Machine-learning estimates, not calculations

Formula, Method, Remark, Work of separation [J/m²]
IrGe₄ (0001) [P3₁21]/V₂O₅ (001) [P2₁/m] interface, ML-predicted r2SCAN+rVV10, this method failed a lab check: work of separation, 1.11
Pm-3m TmAu(110) on Pm-3m ScRh3(110), ML-predicted r2SCAN+rVV10, -, 3.76
Cr₅B₃ (112) [I4/mcm]/GaSe (0001) [P6̄m2] interface, ML-predicted r2SCAN+rVV10, this method failed a lab check: work of separation, 1.53
I41/amd Sn(101) on P63/mmc BaAgSb(10-12), ML-predicted r2SCAN+rVV10, this method failed a lab check: work of separation, 1.03